Estimates, from a fitted model

Columns: ML-estimated lattice constant a [ångströms]; ML-estimated Debye temperature Θ_D [K]; ML-estimated thermal conductivity [W/(m K)]; ML-estimated polycrystalline shear modulus [GPa]; ML-estimated average volume per atom [Å³]
LiHS0.5Te0.5 (P42/mbc): 5.28 200 2.3 7.3 19.3
MgTiCu2 (Fm-3m): 6.3 360 31 47.1 14.7
Ba3Co2Te6 (R-3c): 10.0 170 0.70 16.9 33
tetragonal CdIn$_{3}$As$_{2}$Se$_{2}$ (P$\bar{4}$m2, tetragonal): 4.36 210 4.1 21.3 28
tetragonal Pr$_{2}$Pd$_{1.49}$Mg$_{1.51}$ (P4/mbm, tetragonal): 8.5 200 9 19.5 25
rhombohedral CaFe$_{0.95}$Mn$_{0.05}$O$_{2}$ (R$\bar{3}$m, rhombohedral): 3.90 440 4.0 48.4 12.7
HoSi2Zn2 (I4/mmm): 4.11 370 25 47.5 17.5
Nb2AlCu3 (P63/mmc): 5.36 390 17 82 14.2